Estimates from a network trained on simulations for real and hypothetical materials

Task: estimate the ML-r2SCAN result for monoclinic C11H12NO5As (#4).
Answer: r2SCAN band gap without spin-orbit coupling 3.9 eV

Q: What does ML-r2SCAN with HSE06 band edges give for a Ta5Si3/AlP(001) stack (remark: this method failed a lab check)?
A: The hole barrier height is 1.6 eV.

Q: What does ML-r2SCAN+rVV10 give for cubic CuY5Te8 (#216)?
A: The predicted minimum direct band gap with spin-orbit coupling is 1.0 eV.

Task: estimate the ML-r2SCAN+rVV10 result for monoclinic Rb2SeCl6 (#12).
Answer: high-frequency edge of the phonon DOS 332 cm^-1

Q: What does ML-r2SCAN give for Y2RhSi2 (C2/m)?
A: The V/N is 20 Å3/atom.

Task: estimate the ML-r2SCAN result for monoclinic Sr2YbOsO6 (#14).
Answer: rate of change of the band gap with pressure 1 meV/GPa

Task: estimate the ML-r2SCAN result for cubic ZrPtAuZn (#216).
Answer: DOS at EF 0.52 per eV per atom

Task: estimate the ML-r2SCAN+rVV10 result for trigonal calcium chloride hydroxide (#164).
Answer: V/N 16 Å3/atom

Task: estimate the ML-r2SCAN result for MgIn8Co4 (C2/m).
Answer: ωp,min 2.2 eV

Task: estimate the ML-r2SCAN+rVV10 result for amorphous 37.5Al2O3·29.2Y2O3·33.3SiO2 (remark: a learned potential made the glass).
Answer: mean coordination of the cations 5.1

Q: What does ML-r2SCAN+rVV10 give for monoclinic B6H8S8N4Pt (#14)?
A: The formation enthalpy with spin-orbit coupling is -0.5 eV/atom.

Q: What does ML-HSE06 give for monoclinic YWO4 (#11)?
A: The predicted Eg^dir is 1.5 eV.

Q: What does ML-r2SCAN give for tetragonal Ta3CoB3Mo2Rh2 (#123)?
A: The imaginary dielectric function ε2 (interband only) at 3 eV is 22.

Task: estimate the ML-HSE06 + spin-orbit coupling result for the CdS0.375Te0.625–Zn0.25Mg0.75Te heterointerface on CdTe(001).
Answer: predicted bandgap of the first layer 1.0 eV

Task: estimate the ML-r2SCAN result for orthorhombic AgSeH (#40).
Answer: hole eff. mass (c direction) 0.7 m₀

Task: estimate the ML-r2SCAN result for tetragonal Ca5Al6Ni4Ru6Rh9 (#115).
Answer: imaginary dielectric function ε2 (interband only) at 0.5 eV 75